Output of a DFT surrogate for real and hypothetical materials (not simulated directly)

a-POxNy (O:N = 51:49); ML-r2SCAN+rVV10 (remark: a learned potential made the glass); dens.: 3.01 g/cm³
interface of SrZrO3 with Ba0.5Sr0.5HfO3, (001) orientation, at the in-plane lattice constant of SrTiO3; an ML model of a dielectric-dependent hybrid + spin-orbit coupling (remark: this method failed a lab check); conduction band lineup (Ba0.5Sr0.5HfO3 measured from SrZrO3): 0.07 eV
triclinic Y4Ti3Ge3O18 (#1); ML-r2SCAN+rVV10; electron effective mass m*: 5.5 m_0
AlSi6BS17 (R3m); ML-r²SCAN; ε_∞ (r2SCAN): 4.36
triclinic Al6Cu6Bi4O21 (aluminum copper bismuth oxide) (#1); ML-r²SCAN; effective mass of a hole (m*_h): 7.6 m_0
monoclinic RaCu2ThS4 (radium copper thorium sulfide) (#12), (20-1) surface plane; ML-r²SCAN; ionization energy: 4.59 eV
monoclinic Y2Ga2Si5O16 (#12); ML-r2SCAN0; predicted energy gap: 7.69 eV
trigonal La6MnGa2Si7 (lanthanum manganese gallium silicide) (#143); ML-r²SCAN; predicted energy gap: 0.00 eV
monoclinic K2Mo3Cl9 (potassium molybdenum chloride) (#12); ML-r²SCAN; ε_∞ (r2SCAN): 3.27
Fm-3m HfN(100) on F-43m CdTe(100); ML-r2SCAN+rVV10 with HSE06 band edges (remark: this method failed a lab check); electron barrier height: 0.01 eV
monoclinic TiHf2O6 (titanium hafnium oxide) (#15); ML-DD-RSH-CAM with spin-orbit coupling; predicted energy gap: 5.79 eV
triclinic Cs5Mo4SbO16(001) slab (#2), from the bulk band edges; ML-HSE; ionization energy: 6.23 eV